A fitted model's guesses for possibly hypothetical materials (not simulated directly)

Task: estimate the ML-r2SCAN+rVV10 result for FrGeCl3 in R3m.
Answer: B0 15.7 GPa

Q: What does ML-r2SCAN+rVV10 give for Ti₃₁.₉Zr₆.₅O₃₀.₈N₃₀.₈ glass (remark: a learned potential made the glass)?
A: The energy of formation is -2.38 eV atom⁻¹.

Task: estimate the ML-r2SCAN result for the (001) surface of La₄LuBiV₆O₂₄ in I-4m2 (from the bulk band edges).
Answer: IP 7.61 eV

Q: What does ML-r2SCAN+U give for La₁₀Y₅V₆Se₃₆ in P-1?
A: The G is 23.8 GPa.

Q: What does ML-r2SCAN+rVV10 with HSE06 band edges give for the nickel interstitial in GeSiS₃ in P2₁/c (growth conditions most conducive to defect formation) (remark: further charges may be stable)?
A: The defect formation energy at mid-gap is 1.22 eV.

Q: What does ML-r2SCAN give for Li2MgZrHg4Mo in P222?
A: The estimated band gap is 0.00 eV.

Task: estimate the ML-PBEsol result for Ba₃Zn₂In₂ in C2/m.
Answer: G 10.7 GPa

Task: estimate the ML-r2SCAN result for the (001) surface of Ba₃Rh₂Sn₃ in Cmcm.
Answer: E_ads of NH₃ (r2SCAN) -0.72 eV

Q: What does an ML model of a dielectric-dependent hybrid+SOC give for a β-(AlₓGa₁₋ₓ)₂O₃ (x = 0.75)/β-Al₁.₂₅In₀.₂₅Ga₀.₅O₃ heterostructure grown on β-Al₁.₂₅In₀.₅Ga₀.₂₅O₃(001) (remark: this method failed a lab check)?
A: The conduction band step from β-Al₁.₅Ga₀.₅O₃ to β-Al₁.₂₅In₀.₂₅Ga₀.₅O₃ is -0.59 eV.

Task: estimate the ML-r2SCAN result for Sn₂₀.₃In₁₄.₂Zn₁.₈O₆₃.₇ glass (remark: a learned potential made the glass).
Answer: total dielectric constant (electronic + ionic) 15.3

Q: What does ML-r2SCAN give for Ba₂Si₃O₈ in C2/m?
A: The electronic contribution to the dielectric constant is 2.93.

Task: estimate the ML-r2SCAN+rVV10 with HSE06 band edges result for Al(100) (Fm-3m)/RbLaO₂(0001) (R-3m) (remark: this method failed a lab check).
Answer: ΦBn 4.06 eV